# Values estimated by a neural network for real and hypothetical materials (not simulated directly)

compound  space group  theory  energy of the next same-spin conduction band above the lowest conduction band [eV]
Th$_3$AlCoS$_7$  P6$_3$, #173  ML-r²SCAN  0.11
Gd7ScH8O8  P-6m2  ML-r²SCAN  0.02
K$_4$CuF$_7$  Pna2$_1$, #33  ML-r²SCAN  0.01
Co$_2$W$_3$Br$_6$F$_9$  P-3, #147  ML-r²SCAN+U+rVV10  0.06
MoO(AsO$_4$)  C2/c, #15  ML-r²SCAN+U  0.07
BaMo$_2$F$_8$  Immm, #71  ML-r²SCAN+U  0.16
Tl$_2$CoF$_5$  C2/c, #15  ML-r²SCAN+U  0.01
MgZn$_4$Fe$_2$O$_8$  R3m, #160  ML-r²SCAN+U  0.02
TlCrUO$_6$  P2$_1$/c, #14  ML-r²SCAN+U  0.00
K$_2$FrCrH$_6$  Fm-3m, #225  ML-r²SCAN  0.23
CaMo$_3$(VO$_3$)$_4$  P-6m2, #187  ML-r²SCAN+U  0.02
LiGa2US6  P21/c  ML-r²SCAN  0.00
quadruple perovskite YMn3Al4O12  -  ML-r²SCAN+U  0.00
Cs$_2$MnBr$_4$F$_2$  I4/mmm, #139  ML-r²SCAN+U+rVV10  0.24
Li$_3$La$_2$NpSn$_2$Te$_6$S$_2$  P2$_1$/c, #14  ML-r²SCAN+rVV10  0.04
Rb$_8$Fe$_3$O$_8$  C2/m, #12  ML-r²SCAN+U  0.42